Surrogate-model predictions

Q: What does estimated DFT-HSE06 give for interstitial I (I_i) diffusion in 3C-SiC (q = -1)?
A: The migration barrier is 1.5 eV.